- Y3Ti3V9Bi2Te27 in P-6m2: ML-r²SCAN+rVV10 predicted E_gap 0.0 eV
- Hg2TaN3 in Imm2: ML-HSE06 hybrid DFT E_f 0.1 eV/atom
- K–c-BN(001) interface: ML-r²SCAN with HSE06 band edges (remark: this method failed a lab check) n-type Schottky barrier height 2.5 eV
- orthorhombic copper(II) orthovanadate in Cmc21: ML-r²SCAN+U and HSE06 high-frequency dielectric constant 4.5
- β-Al0.25In0.5Ga1.25O3/β-Ga2O3 heterojunction, pseudomorphic on β-Ga2O3(−201): an ML model of a dielectric-dependent hybrid with spin–orbit coupling (remark: this method failed a lab check) conduction-band offset (β-Ga2O3 minus β-Al0.25In0.5Ga1.25O3) 0.0 eV
- AuSn4(010) (Ccce)/Dy2O3(110) (Ia-3): ML-r²SCAN+rVV10 with HSE06 band edges (remark: this method failed a lab check; 4f levels left out) n-type Schottky barrier height 1.9 eV
- trigonal Ca2YGaTe5 (calcium yttrium gallium telluride) in P-3, (10-11) facet: ML-r²SCAN+rVV10 γ_surf 0.5 J m⁻²
- tetragonal Ba4Hf3Se10 (barium hafnium selenide) in I4/mmm: ML-G0W0 with spin-orbit coupling predicted E_gap 1.2 eV